All results below come from a machine-learned surrogate that estimates what the named method would give; none is a calculation or measurement. Some random noise has been added.

Turning to substitutional phosphorus next to substitutional manganese in α-Ge, the estimated hybrid DFT (HSE06) complex binding energy (isolated defects minus complex) for neutral defects amounts to 1.7 eV.
According to estimated hybrid DFT (HSE06), the E_bind (neutral defects, energy cost of separating the pair) for the C interstitial adjacent to the B interstitial (C_i–B_i) in germanium equals 3.2 eV.
The estimated hybrid DFT (HSE06) value of the sequential binding energy (energy with which the preformed neutral cluster holds one further neutral interstitial) for the AsV cluster in Ge with the W_i defect attached is about 3.3 eV.
The predicted pair binding energy (neutral defects, positive means attraction) for the Ni–Ba complex (Ni$_{Ge}$–Ba$_{Ge}$) in zinc-blende Si$_{0.5}$Ge$_{0.5}$ (alloy with ordered site occupancy), using estimated hybrid DFT (HSE06), is 1.4 eV.
For reference, the estimated hybrid DFT (HSE06) total binding energy for the As2SiV cluster in Ge (remark: all defects neutral) is 3.0 eV.
System: a Niᵢ-Naᵢ pair in zinc-blende Si₀.₅Ge₀.₅ (F-43m, cubic, atomically ordered alloy); functional: estimated hybrid DFT (HSE06); binding energy Eb (neutral defects, positive means attraction): 1.34 eV.
For the complex formed by a Nb interstitial and a Li interstitial in diamond-cubic germanium (Fd-3m), estimated hybrid DFT (HSE06) gives the pairing energy for neutral defects (positive if bound) as 0.71 eV.
We report the estimated hybrid DFT (HSE06) binding energy (positive if they attract) (between neutral defects) for chromium on the germanium site neighboring phosphorus on the silicon site in zinc-blende SiGe (ordered arrangement of the alloy atoms) as 1.9 eV.
If you need the interstitial trapping energy (energy before capture minus energy after, neutral charge states throughout) for the vacancy-dopant cluster S3V in diamond-cubic Ge with an interstitial Pd atom attached, estimated hybrid DFT (HSE06) gives about 1.67 eV.
Entry for a single S3CV defect in Si: estimated hybrid DFT (HSE06) total binding energy (neutral cluster relative to all its separate neutral parts, positive if bound) = 9.19 eV.
Estimated hybrid DFT (HSE06) | substitutional Pd complexed with substitutional Ti in diamond cubic Si (Fd-3m, No. 227) | pairing energy (neutral pair from neutral constituents, energy cost of separating the pair) | 1.4 eV
For an As_{Ge}-Cu_{i} pair in α-Ge, the binding energy (positive if they attract) (between neutral defects) expected from estimated hybrid DFT (HSE06) is about 0.2 eV.
With the estimated hybrid DFT (HSE06) functional, the pair binding energy (energy cost of separating the pair) for neutral pair from neutral constituents for La on Si's site next to interstitial Ru in diamond cubic Si (Fd-3m) works out to about 2.4 eV.
